| crystal | symmetry | functional | hyperbolic window width [eV] |
|---|---|---|---|
| TiZrAu2Ge4 | P4mm | ML-r2SCAN | 0.000 |
| CuFe3Ca4 | P4/mmm, no. 123 | ML-r2SCAN | 0.000 |
| RuGa2ScZr6Mg | P-3m1, no. 164 | ML-r2SCAN | 0.000 |
| La2Cu3Ge4Rh2Au4 | Fmm2, no. 42 | ML-r2SCAN | 0.000 |